Neural-network predictions

ML-r2SCAN meta-GGA run on Zr21In4Fe3Bi4 [Imm2] finished: magnetisation = 0.01 T
ML-r2SCAN+rVV10 run on Ba3In2As4 [C2/c] finished: bulk over shear modulus = 1.9
ML-r2SCAN meta-GGA run on Ca4Si3GeAs4Pd8 [R-3m] finished: elastic constant (C11) = 150 GPa
ML-r2SCAN meta-GGA run on PmZr6UTi2Ir3 [R-3m] (remark: 4f moments left out) finished: magnetisation = 0.01 T